Estimates for ideal, clean interfaces

formula	method	work of separation [J/m²]
tricalcium tungstate (001)/magnesium aluminate (100)	ML-r2SCAN+rVV10	2.61